{"formula": "monolayer WSSe (S side down) on Tl(0001)", "xc": "ML-r2SCAN+rVV10 with HSE06 band edges", "remark": "this method failed a lab check", "electron barrier [eV]": 0.21}
{"formula": "K2ZnSnO4", "sg": "P2/m", "xc": "ML-hybrid DFT (HSE06)", "predicted band gap [eV]": 3.54}
{"formula": "crystalline Ti3TaC4 on amorphous HfO2", "xc": "ML-DFT (r2SCAN)", "remark": "a learned potential made the glass; this method failed a lab check", "effective work function [eV]": 4.39}
{"formula": "Si0.19Te0.18Se0.63 glass", "xc": "ML-r2SCAN with HSE06's shift", "remark": "a learned potential made the glass; this method failed a lab check", "predicted Tauc gap [eV]": 1.30}
{"formula": "Ag3TaTe4", "sg": "P42/m", "xc": "ML-DFT (r2SCAN)", "hole mass [m_e]": 0.66}
{"formula": "AlSb5O14", "sg": "P21", "xc": "ML-hybrid DFT (HSE06)", "predicted band gap [eV]": 2.72}
{"formula": "interface of NaTaO3 with Ba0.5Sr0.5TiO3, coherently strained to (001)-oriented BaSnO3", "xc": "an ML model of a dielectric-dependent hybrid + spin-orbit coupling", "remark": "this method failed a lab check", "hole barrier from the first layer into the second [eV]": -0.28}
{"formula": "Zn3O2S", "sg": "P4/nbm", "case": "As substitutional on O", "xc": "ML-r2SCAN with HSE06 band edges", "remark": "further charges may be stable", "transition level above valence band (0/-1) [eV]": 1.54}